* tetragonal Zr3AuZn2 in P4/mmm: ML-DFT-r2SCAN width of hyperbolic range 0.00 eV